Output of a DFT surrogate for materials that may not exist.

ML-r²SCAN run on PrAgAl (Imm2), (112) slab finished: work function Φ = 3.44 eV